Estimates, from a fitted model

For each compound: ML-estimated shear sound velocity [km/s]; ML-estimated formation enthalpy [eV/atom]; ML-estimated highest optical mode frequency [cm⁻¹]; ML-estimated volume per atom [Å³]; ML-estimated room-temperature thermal conductivity [W m⁻¹ K⁻¹]
lutetium nickel titanium bromide (LuNi0.99Ti0.01Br): 1.80 -1.1 260 22.0 2.2